Surrogate-model predictions

At the surrogate HSE06 level, a vacancy of O next to interstitial Mn in HfO2 (Pca21) shows a binding energy (positive if they attract) (between neutral defects) of 1.09 eV.
At the surrogate HSE06 level, a complex of beryllium on the silicon site and indium on the hafnium site (Be$_{\mathrm{Si}}$–In$_{\mathrm{Hf}}$) in HfO$_4$Si (I4$_1$/amd) shows a binding energy (positive if they attract) (Be_Si(+1) + In_Hf(-1) → Be_Si–In_Hf(0)) of 0.86 eV.
According to surrogate HSE06, a complex of beryllium on the calcium site and molybdenum on the calcium site (Be$_{\mathrm{Ca}}$–Mo$_{\mathrm{Ca}}$) in fluorite CaF$_2$ (remark: shallow levels aren't counted) has a transition level below conduction band (+1/0) of 3.4 eV.
At the surrogate HSE06 level, a vacancy of As next to interstitial N in CuAu-I ordered InGaAs2 (P-4m2) (an ordered alloy) shows a binding energy (positive if they attract) (Fermi level at the conduction band's bottom) of 2 eV.
At the ML-estimated HSE06 level, a complex of gold on the silicon site and a fluorine interstitial defect (Au$_{\mathrm{Si}}$–F$_{\mathrm{i}}$) in 4H-CSi shows a binding energy (positive if they attract) (Fermi level at mid-gap) of 0.41 eV.
According to ML-estimated HSE06, a complex of scandium on the aluminum site and a vacant oxygen site (Sc$_{\mathrm{Al}}$–Va$_{\mathrm{O}}$) in θ-Al$_2$O$_3$ has a binding energy (positive if they attract) (between neutral defects) of 0.33 eV.
According to ML-predicted HSE06, a complex of silver on the germanium site and nitrogen on the oxygen site (Ag$_{\mathrm{Ge}}$–N$_{\mathrm{O}}$) in alpha-quartz GeO$_2$ has a binding energy (positive if they attract) (between neutral defects) of 2.92 eV.
According to ML-r²SCAN, vacancy-mediated tellurium diffusion on the oxygen sublattice in hexagonal La$_2$O$_3$ (2+ charge state) has a migration barrier of 2.27 eV.